Estimated by a model fitted to DFT

At the ML-r2SCAN+rVV10 level, a film of Pnma iridium monosilicide (011) on Fm-3m iridium(111) shows a work of separation (WoS) of 3.85 J m⁻².
According to ML-r2SCAN+rVV10, Pt(111) on Sr-ended SrMoO3(001) (cubic perovskite structure) (remark: this method has passed no lab check, and failed one on pairs that react) has an interfacial cleavage energy of 1.99 J m⁻².